Calculated results with some random noise added

crystal; space group; system; functional; remark; binding energy (positive if they attract) (between neutral defects) [eV]
α-quartz silicon dioxide; P3_221; vacant O site complexed with C substituting for O (Va_O–C_O); approximate HSE06; C_O–v_O(0) has rearranged away from the named sites; 0.62
diamond cubic silicon; -; C substitutional complexed with a C substitutional (C_Si–C_Si); approximate HSE06; -; -1.02